Neural-network predictions for possibly hypothetical materials (not calculations)

We ran ML-r2SCAN with HSE06 band edges on N substituting for O (N_O) in monoclinic Ca3 O8 Ta2 (space group #15) (in the growth that favours it most) (remark: further charges may be stable) and found that its formation energy with Fermi level in mid gap is 1.40 eV.
We ran ML-r2SCAN with HSE06 band edges on O substituting for Te (O_Te) in hexagonal Be1 Te1 (space group #186) (in the growth that favours it most) (remark: further charges may be stable) and found that its formation energy with Fermi level in mid gap is 3.00 eV.